Learned estimates of DFT results for possibly hypothetical materials (not simulated directly):

With ML-r2SCAN+rVV10, we obtain for double-layer MnLa2Te4 (remark: this method failed a lab check) a work of adhesion of 0.296 J/m2. Calculations on cubic LaPd3(110) on rhombohedral InGaZnO4(11-20) with ML-r2SCAN+rVV10 (remark: this method failed a lab check) yield an interfacial work of separation of 2.08 J/m2. Calculations on a (1 0 0) slab of Mg4Al6O12Te [I-43m, No. 217] with ML-DFT-r2SCAN yield a specific surface energy of 1.74 J/m2. Calculations on NaPbCaBr5 [C2/c, No. 15] with ML-r2SCAN+U+rVV10 yield a heat of formation of -1.63 eV/atom. Calculations on C20H20S4O18Tb2 [P-1, No. 2] with ML-r2SCAN+rVV10 yield a B0 of 26.4 GPa. Calculations on a-In29Sn17Se54 (at.%) with ML-DFT-r2SCAN (remark: a learned potential made the glass) yield a low-frequency dielectric constant of 26.8. With ML-DFT-r2SCAN, we obtain for a (1 1 0) slab of HGe2N3 [Cmc21, No. 36] an ionization energy of 6.54 eV. Calculations on a (2 0 -1) slab of Pb2FeMoO6 [C2/m, No. 12] with ML-DFT-r2SCAN yield a specific surface energy of 0.61 J/m2.